| compound | symmetry | system | method | remark | result |
|---|---|---|---|---|---|
| CdNa2O2 | Pbcn | In atom occupying a Cd lattice site | ML-r2SCAN with HSE06 band edges | further charges may be stable | (0/+1) donor level above the valence band 2.34 eV |
| TiO2(112) (I41/amd)/Si2CN4(100) (Aea2) stack | - | - | ML-r2SCAN+rVV10 with HSE06 band edges | - | valence band offset (TiO2 relative to Si2CN4) -1.27 eV |